Surrogate-model predictions

[surrogate r²SCAN+rVV10] hexagonal Nb4AlC3 (0001)/tetragonal In (101) stack: work of separation per unit area = 3.16 J m⁻²
[surrogate r²SCAN+rVV10] 4H SiC (0001)A/rhombohedral NaRhO2 (0001) stack: work of separation per unit area = 1.12 J m⁻²
[surrogate r²SCAN+rVV10] hexagonal Li3N (10-10)/tetragonal RbAgO (110) stack: work of separation per unit area = 0.58 J m⁻²
[surrogate r²SCAN+rVV10] cubic Ca (100)/hexagonal PbI2 (0001) [4H polytype] stack (remark: this method failed a lab check: work of separation): work of separation per unit area = 1.07 J m⁻²
[surrogate r²SCAN+rVV10] cubic YIr2 (100)/hexagonal PtSn (10-10) stack: work of separation per unit area = 3.09 J m⁻²
[surrogate r²SCAN+rVV10] orthorhombic Cu3AsS4 (110)/4H SiC (10-10) stack: work of separation per unit area = 2.23 J m⁻²
[surrogate r²SCAN+rVV10] Ti(0001) on ZrO2(110) (polar orthorhombic hafnia structure) (remark: this method failed a lab check: a work of adhesion's change between two substrates): interface separation energy = 2.65 J m⁻²
[surrogate r²SCAN+rVV10] tetragonal Cu2CdSiTe4 (110)/hexagonal LiNbO2 (0001) stack: work of separation per unit area = 0.49 J m⁻²
[surrogate r²SCAN+rVV10] orthorhombic BaPd (010)/tetragonal Ni2B (110) stack: work of separation per unit area = 1.73 J m⁻²
[surrogate r²SCAN+rVV10] tetragonal AgInSe2 (110)/orthorhombic CrSBr (001) stack: work of separation per unit area = 0.17 J m⁻²
[surrogate r²SCAN+rVV10] tetragonal V3B2 (201)/cubic CsAu (110) stack (remark: this method failed a lab check: work of separation): work of separation per unit area = 1.36 J m⁻²
[surrogate r²SCAN+rVV10] Pnma MoGe2(001) on Fd-3m LiGa(100): work of separation per unit area = 2.47 J m⁻²
[surrogate r²SCAN+rVV10] tetragonal PtS (101)/rhombohedral RbDyO2 (10-11) stack: work of separation per unit area = 0.86 J m⁻²
[surrogate r²SCAN+rVV10] rhombohedral LiPb (11-20)/hexagonal YSi2 (10-10) stack: work of separation per unit area = 1 J m⁻²
[surrogate r²SCAN+rVV10] tetragonal CoSn2 (101)/hexagonal C (0001) stack: work of separation per unit area = 0.3 J m⁻²
[surrogate r²SCAN+rVV10] cubic TiW (100) [bcc (100)]/tetragonal PbTiO3 (100) stack (remark: this method failed a lab check: work of separation): work of separation per unit area = 2.82 J m⁻²
[surrogate r²SCAN+rVV10] Ag (001) in contact with K-terminated KMgF3 (001) (remark: this method failed a lab check: a work of adhesion's change between two substrates): interface separation energy = 0.3 J m⁻²
[surrogate r²SCAN+rVV10] cubic NbRh3 (110)/orthorhombic YScO3 (100) stack (remark: this method failed a lab check: work of separation): work of separation per unit area = 2.36 J m⁻²
[surrogate r²SCAN+rVV10] orthorhombic YSi (111)/orthorhombic Ag2SiO3 (001) stack (remark: this method failed a lab check: work of separation): work of separation per unit area = 2.32 J m⁻²
[surrogate r²SCAN+rVV10] cubic SrPd2 (111)/cubic NdS (100) stack: work of separation per unit area = 1.28 J m⁻²
[surrogate r²SCAN+rVV10] cubic ZrC (100)/cubic PtAl (110) stack: work of separation per unit area = 2.65 J m⁻²
[surrogate r²SCAN+rVV10] cubic Y2C3 (110)/monoclinic Cu6Sn5 (100) stack: work of separation per unit area = 1.98 J m⁻²
[surrogate r²SCAN+rVV10] cubic Fe (110)/hexagonal MnBi (10-10) stack: work of separation per unit area = 2.46 J m⁻²
[surrogate r²SCAN+rVV10] Cmc21 WP2(010) on Pmc21 AlGaN2(010) [wurtzite (10-10)] (remark: this method failed a lab check: work of separation): work of separation per unit area = 2.26 J m⁻²
[surrogate r²SCAN+rVV10] tetragonal ZnP2 (001)/cubic LiCl (100) stack: work of separation per unit area = 0.33 J m⁻²
[surrogate r²SCAN+rVV10] cubic PrHg (110)/hexagonal Ru (0001) stack: work of separation per unit area = 3.3 J m⁻²
[surrogate r²SCAN+rVV10] I4/mcm Co2B(110) on I4/mmm La2BiO2(103): work of separation per unit area = 2.39 J m⁻²
[surrogate r²SCAN+rVV10] P213 CoSi(100) on I4/mmm TiH2(112): work of separation per unit area = 2.67 J m⁻²
[surrogate r²SCAN+rVV10] Ce (111) in contact with corundum-structured Ga2O3 (0001) (remark: this method failed a lab check: a work of adhesion's change between two substrates): interface separation energy = 2.48 J m⁻²
[surrogate r²SCAN+rVV10] monoclinic Nb2Se3 (10-1)/monoclinic Ta2Se3 (10-1) stack: work of separation per unit area = 0.69 J m⁻²
[surrogate r²SCAN+rVV10] Cu (111) in contact with Zr-terminated SrZrO3 (010) (remark: this method failed a lab check: a work of adhesion's change between two substrates): interface separation energy = 1.15 J m⁻²
[surrogate r²SCAN+rVV10] cubic Th (110)/orthorhombic PrScO3 (001) stack (remark: this method failed a lab check: work of separation): work of separation per unit area = 1.73 J m⁻²